Values estimated by a neural network for known or invented materials (not first-principles results).

With ML-r²SCAN, we obtain for Co₂MnGe₂OS₆ in #113 a bulk modulus K of 48.0 GPa.